Surrogate-model predictions for known or invented materials

Tl$_{2}$Ba$_{3}$Cu$_{2}$Sb$_{2}$Se$_{10}$ (C2/m), 300 K / ML-r2SCAN+rVV10 / lattice thermal conductivity κ$_{l}$ in the absence of isotopic disorder 0.4 W/(m K)
Cd$_{2}$ZnSe$_{3}$ (Imm2), 300 K / ML-r2SCAN+rVV10 / lattice thermal conductivity κ$_{l}$ in the absence of isotopic disorder 5 W/(m K)
Rb$_{2}$ZrS$_{3}$ (Cmcm) / ML-r2SCAN+rVV10 / isotope-pure κ$_{ph}$ at T = 300 K, averaged over directions (BTE, r2SCAN) 0.9 W/(m K)
Ba16NbP7O24N8 (Cm) / ML-DFT (r2SCAN) / isotope-pure κ$_{ph}$ at T = 300 K, averaged over directions (BTE, r2SCAN) 0.8 W/(m K)
CsZnF4 (R3), at 300 K / ML-DFT (r2SCAN) / lattice thermal conductivity κ$_{l}$ in the absence of isotopic disorder 1.2 W/(m K)
LuGaO$_{4}$ (I4$_{1}$/a), 300 K / ML-DFT (r2SCAN) / lattice thermal conductivity κ$_{l}$ in the absence of isotopic disorder 9 W/(m K)
ordered Cd$_{0.5}$Zn$_{0.5}$GeAs$_{2}$ (I$\bar{4}$), 300 K / ML-r2SCAN+rVV10 / lattice thermal conductivity κ$_{l}$ in the absence of isotopic disorder 10 W/(m K)
K$_{5}$Ho$_{2}$Er$_{3}$S$_{20}$ (P4/nbm), 300 K / ML-r2SCAN+rVV10 / lattice thermal conductivity κ$_{l}$ in the absence of isotopic disorder 1.6 W/(m K)
BiSnTe$_{3}$ (P$\bar{3}$1m) / ML-r2SCAN+rVV10 / isotope-pure κ$_{ph}$ at T = 300 K, averaged over directions (BTE, r2SCAN) 1.6 W/(m K)
tantalum pentoxide (P2$_{1}$/m), 300 K / ML-r2SCAN+rVV10 / lattice thermal conductivity κ$_{l}$ in the absence of isotopic disorder 8 W/(m K)
NaZn$_{2}$GaSe$_{4}$ (I$\bar{4}$2m), 300 K / ML-DFT (r2SCAN) / lattice thermal conductivity κ$_{l}$ in the absence of isotopic disorder 3 W/(m K)
cesium niobate (R3c), 300 K / ML-DFT (r2SCAN) / lattice thermal conductivity κ$_{l}$ in the absence of isotopic disorder 2.4 W/(m K)